Values estimated by a neural network (not first-principles results)

[ML-r²SCAN+rVV10] bilayer BiSbTe3 (remark: this method failed a lab check): work of separation = 0.31 J/m²
[ML-r²SCAN+rVV10] amorphous 64.9SiO2-31.1Al2O3-4.1In2O3 (mol%) (remark: a learned potential made the glass): density = 2.9 g/cm³
[ML-r²SCAN, quasi-harmonic to first order] trigonal GaAgLi (#156): mean linear thermal expansion at 300 K by r2SCAN = 26 10⁻⁶/K
[ML-r²SCAN+rVV10 with HSE06 band edges] Zn3Al2Te6 (R3), F on Te's site, in the growth that favours it most (remark: further charges may be stable): formation energy with Fermi level in mid gap = 2.0 eV